Machine-learning estimates, not calculations

At the ML-estimated r2SCAN+rVV10 level, P63/mmc Sr(10-10) on Cmcm YSi(111) shows a work of separation of 1.2 J/m².
According to ML-estimated r2SCAN+rVV10, a film of CuZn(110) on quartz-type GeO2(0001) (remark: this method failed a lab check: a work of adhesion's change between two substrates) has a work of separation of 0.4 J/m².
According to ML-estimated r2SCAN+rVV10, Pm-3m HoHg(111) on Fm-3m CoSi2(111) has a work of separation of 2.8 J/m².
According to ML-estimated r2SCAN+rVV10, a hexagonal TaB2(0001)/rhombohedral LaAlO3(0001) stack (remark: this method failed a lab check: work of separation) has a work of separation of 1.3 J/m².
At the ML-estimated r2SCAN+rVV10 level, P-6m2 TaN(10-11) on Pbcm TlF(001) (remark: this method failed a lab check: work of separation) shows a work of separation of 2 J/m².
According to ML-estimated r2SCAN+rVV10, Fm-3m Al(100) on Fd-3m MgAl2O4(100) (remark: this method failed a lab check: work of separation) has a work of separation of 1.9 J/m².
At the ML-estimated r2SCAN+rVV10 level, a cubic CoAl(111)/monoclinic Gd3BiO3(001) stack (remark: this method failed a lab check: work of separation) shows a work of separation of 1.9 J/m².
At the ML-estimated r2SCAN+rVV10 level, a cubic Co2FeAl(110)/cubic CoGa(110) stack shows a work of separation of 4.7 J/m².
According to ML-estimated r2SCAN+rVV10, a cubic Ag(100)/tetragonal Sn(110) stack has a work of separation of 1.6 J/m².
At the ML-estimated r2SCAN+rVV10 level, Pbam Y4C5(010) on P-1 CaGe2O5(010) (remark: this method failed a lab check: work of separation) shows a work of separation of 1.6 J/m².
At the ML-estimated r2SCAN+rVV10 level, a rhombohedral PdCoO2(01-12)/orthorhombic SiB3(010) stack (remark: this method failed a lab check: work of separation) shows a work of separation of 2.3 J/m².
At the ML-estimated r2SCAN+rVV10 level, a tetragonal CuAl2(211)/rhombohedral KDyS2(10-14) stack (remark: this method failed a lab check: work of separation) shows a work of separation of 0.9 J/m².
According to ML-estimated r2SCAN+rVV10, a TiSi2(001) [Fddd]/cubic Co(110) stack has a work of separation of 4.3 J/m².
At the ML-estimated r2SCAN+rVV10 level, a trigonal Sc2C(01-11)/cubic Pt(100) stack shows a work of separation of 4.6 J/m².
At the ML-estimated r2SCAN+rVV10 level, a tetragonal Ni2B(101)/cubic MgO(100) stack (remark: this method failed a lab check: work of separation) shows a work of separation of 1 J/m².
According to ML-estimated r2SCAN+rVV10, a cubic MgAg(110)/orthorhombic BiCuS2(001) stack (remark: this method failed a lab check: work of separation) has a work of separation of 1.2 J/m².
At the ML-estimated r2SCAN+rVV10 level, an orthorhombic YGe3(010)/cubic Cr(110) stack shows a work of separation of 3.5 J/m².
At the ML-estimated r2SCAN+rVV10 level, an orthorhombic ZrPtGe(100)/tetragonal HfH2(112) stack shows a work of separation of 2.8 J/m².
At the ML-estimated r2SCAN+rVV10 level, Fm-3m InTe(111) on Fm-3m Pt(110) shows a work of separation of 2.9 J/m².
According to ML-estimated r2SCAN+rVV10, a film of Cu3Au(111) on BaO(001) (remark: this method failed a lab check: a work of adhesion's change between two substrates) has a work of separation of 0.8 J/m².
At the ML-estimated r2SCAN+rVV10 level, an orthorhombic MoP2(010)/hexagonal Dy(0001) stack shows a work of separation of 3.3 J/m².
At the ML-estimated r2SCAN+rVV10 level, a cubic TiCoSb(110)/rhombohedral Ca2AsI(10-14) stack shows a work of separation of 0.9 J/m².
According to ML-estimated r2SCAN+rVV10, an orthorhombic Sr3P4(110)/tetragonal CdSnP2(100) stack has a work of separation of 1 J/m².
According to ML-estimated r2SCAN+rVV10, an orthorhombic GeS(001)/hexagonal BN(0001) stack has a work of separation of 0.2 J/m².